Surrogate-model predictions

| Compound | Functional | Remark | Work of separation W_sep [J m⁻²] |
|---|---|---|---|
| cubic LuMg (110)/tetragonal Hf3Ge2 (110) interface | surrogate r²SCAN+rVV10 | - | 3.38 |
| I41/amd ScPO4(110) on R-3c Fe2O3(01-12) | surrogate r²SCAN+rVV10 | - | 0.45 |
| R-3m Pt2Te3(0001) on P6/mmm ZrB2(11-20) | surrogate r²SCAN+rVV10 | - | 1.5 |
| tetragonal TiAl3 (112)/monoclinic MoO2 (10-1) interface | surrogate r²SCAN+rVV10 | - | 2.77 |
| NiAs-type RhTe (10-11)/L12 NbRh3 (100) interface | surrogate r²SCAN+rVV10 | - | 3.42 |
| cubic BaNbO3 (111)/orthorhombic Zr3AlN (001) interface | surrogate r²SCAN+rVV10 | - | 2.23 |
| Pm-3m TmAu(110) on P42/nmc HfO2(001) | surrogate r²SCAN+rVV10 | this method failed a lab check: work of separation | 1.82 |
| tetragonal BaO2 (110)/cubic TiNiSn (110) interface | surrogate r²SCAN+rVV10 | - | 1.64 |
| R-3m PtCoO2(11-20) on Pnnm FeSe2(001) | surrogate r²SCAN+rVV10 | this method failed a lab check: work of separation | 1.83 |
| cubic AuZn (111)/antifluorite Li2O (111) interface | surrogate r²SCAN+rVV10 | this method failed a lab check: work of separation | 0.78 |
| cubic Si (110)/orthorhombic BaTiO3 (010) interface | surrogate r²SCAN+rVV10 | - | 1.67 |
| tetragonal Nb5Si3 (110)/hexagonal TiSe (10-10) interface | surrogate r²SCAN+rVV10 | - | 2.1 |
| Pm-3m ScPt3(100) on Pm-3m Pd3Sn(111) | surrogate r²SCAN+rVV10 | - | 3.3 |
| Pt3Sn (111)/rock salt-type TiN (001) | surrogate r²SCAN+rVV10 | this method has passed no lab check, and failed one on pairs that react | 2.12 |
| cubic ZnGa2O4 (110)/orthorhombic Ag2SO4 (011) interface | surrogate r²SCAN+rVV10 | - | 1.09 |
| C49 ZrSi2 (010)/cubic CsPbBr3 (100) interface | surrogate r²SCAN+rVV10 | this method failed a lab check: work of separation | 1.37 |
| hexagonal Ti5Si3 (10-10)/rhombohedral RbLuSe2 (0001) interface | surrogate r²SCAN+rVV10 | this method failed a lab check: work of separation | 0.45 |
| Ima2 Sr2In2O5(100) on F-43m InP(110) | surrogate r²SCAN+rVV10 | - | 2.13 |
| Fm-3m ThN(100) on P63/mmc Ti2GaC(0001) | surrogate r²SCAN+rVV10 | - | 2.41 |
| Fm-3m K2SnCl6(100) on P63/mmc LiO(10-12) | surrogate r²SCAN+rVV10 | - | 0.82 |
| P63/mmc WSe2(0001) on Imma Ca3GeO(110) | surrogate r²SCAN+rVV10 | - | 0.71 |
| cubic LaTe (100)/trigonal SnS2 (0001) interface | surrogate r²SCAN+rVV10 | this method failed a lab check: work of separation | 1.6 |
| CuPd (110)/X1 oxyorthosilicate-type La2SiO5 (100) | surrogate r²SCAN+rVV10 | this method failed a lab check: a work of adhesion's change between two substrates | 1.1 |
| cubic BaNbO3 (100)/cubic ScF3 (100) interface | surrogate r²SCAN+rVV10 | this method failed a lab check: work of separation | 0.91 |
| hexagonal PbI2 (0001)/rhombohedral Sr2NI (10-14) interface | surrogate r²SCAN+rVV10 | - | 0.29 |
| P42/mnm TaO2(110) on Pnma IrSi(011) | surrogate r²SCAN+rVV10 | - | 1.67 |
| Pnma TiSi(110) on P3121 GeO2(01-11) | surrogate r²SCAN+rVV10 | this method failed a lab check: work of separation | 2.21 |
| β-Mo2N (101)/A15 Cr3Si (100) interface | surrogate r²SCAN+rVV10 | - | 5.33 |
| P6/mmm AlB2(10-11) on Ia-3 Y2O3(110) | surrogate r²SCAN+rVV10 | this method failed a lab check: work of separation | 1.41 |
| cubic Fe (110)/orthorhombic K2PtS2 (001) interface | surrogate r²SCAN+rVV10 | this method failed a lab check: work of separation | 0.51 |
| cubic TiN (100)/tetragonal LaOF (100) interface | surrogate r²SCAN+rVV10 | this method failed a lab check: work of separation | 1 |
| cubic V3Sn (100)/cubic SrSe (100) interface | surrogate r²SCAN+rVV10 | this method failed a lab check: work of separation | 0.98 |